Calculated results with some random noise added

{"compound": "Si", "system": "Sn on the Si site paired with a Si vacancy in charge state 0, diamond-cubic", "method": "approximate r2SCAN", "remark": "In r2SCAN, at the lowest form, the triplet lies only +0.04 eV from the closed shell before it relaxes, and it has a path only in the smaller cell", "kinetic barrier to long-range diffusion (in all three dimensions) [eV]": 1.64}
{"compound": "monoclinic HfO2", "system": "interstitially diffusing Cr carrying total charge +3, unpaired electrons: 3", "method": "approximate HSE06", "migration barrier (along [1 0 1]) [eV]": 2.57}
{"compound": "Si3N4", "space_group": "P63/m", "system": "migration of interstitial Au, β-phase, charge -1", "method": "approximate r2SCAN", "migration barrier (along [0 0 1]) [eV]": 0.32}
{"compound": "InP", "space_group": "F-43m", "system": "Be migration by the vacancy mechanism, zinc-blende, on In's site, paired with a vacancy of In, charge -4", "method": "approximate r2SCAN", "remark": "The guest and the vacancy have formal charges of one sign, so they may repel, and be kept together only by the definition", "kinetic barrier to long-range diffusion (in all three dimensions) [eV]": 2.09}